Machine-learning estimates, not calculations

[ML-predicted HSE06] polar orthorhombic HfO2, Y on Hf's site next to interstitial Be (remark: shallow levels aren't counted): -1/-3 thermodynamic level (from VBM) = 5.58 eV
[estimated HSE06] 4H-SiC, Sn_Si-Zn_Si pair: binding energy (positive if they attract) (Sn_Si(0) + Zn_Si(-2) → Sn_Si–Zn_Si(-2)) = -0.05 eV
[estimated HSE06] ZrSiO4 (space group I41/amd), S substituting for O next to the Te-on-O substitution (remark: shallow levels aren't counted): location of ε(+2/0) above the valence band edge = 2.16 eV
[surrogate HSE06] wurtzite GaN, nearest-neighbor pair of the N vacancy and Si replacing a Ga atom: binding energy (positive if they attract) (Si_Ga(+1) + v_N(+3) → Si_Ga–v_N(+4)) = -1.58 eV
[estimated HSE06] rutile GeO2 (space group P42/mnm), single Ga atom replacing Ge next to Ba at a site normally held by Ge (remark: shallow levels aren't counted): ε(0/-1) referenced to the valence band edge = 1.01 eV
[ML-estimated HSE06] alpha-quartz SiO2, substitutional Hf on the Si site in the first coordination shell of the Ca-on-Si substitution: energy gain upon Ca_Si(-2) + Hf_Si(0) → Ca_Si–Hf_Si(-2) = 0 eV
[ML-HSE06] Hf0.5Zr0.5O2 in hafnia's polar orthorhombic form, with Hf and Zr in alternate (001) planes, substitutional Al on the Zr sublattice paired with W in place of one Hf atom: E_B (neutral) = 2.8 eV
[ML-predicted HSE06] monoclinic ZrO2 (space group P21/c), Te-on-O substitution adjacent to substitutional Al on the Zr site: fixed-charge binding energy for Al_Zr(+1) + Te_O(+4) → Al_Zr–Te_O(+5) = 4 eV
[ML-estimated HSE06] zinc-blende GaAs (space group F-43m), substitutional F on the As site next to the Mg_Ga substitutional defect (remark: shallow levels aren't counted): E(0/-1) − E_VBM = 0.96 eV
[ML-estimated HSE06] hafnon (HfSiO4), Mn on the Hf site beside a Cu_Hf substitution (remark: shallow levels aren't counted): transition level above valence band (+1/0) = 0.62 eV
[ML-estimated HSE06] bixbyite Y2O3, Li on Y's site next to a vacancy of Y: pair binding energy (Li_Y(-2) + v_Y(-1) → Li_Y–v_Y(-3)) = 0.56 eV
[surrogate HSE06] α-Al2O3, complex of chlorine at an oxygen site and a Ge_Al substitution: binding energy of the -1 complex = 1.74 eV
[estimated r2SCAN] Cu, vacancy-assisted Na on Cu sites (with V_Cu), fcc: long-range migration barrier = 0.95 eV
[ML-predicted HSE06] ZB InP, substitutional Cd on the In sublattice beside substitutional Al on the In sublattice: energy gain upon Al_In(0) + Cd_In(-1) → Al_In–Cd_In(-1) = 0.01 eV
[ML-estimated r2SCAN] Si3N4 (space group P63/m), I interstitial with charge +3, β-phase: activation energy for migration = 0.54 eV
[ML-predicted r2SCAN] SnO, +1 state of Sb in interstitial configuration, tetragonal: diffusion barrier = 0.79 eV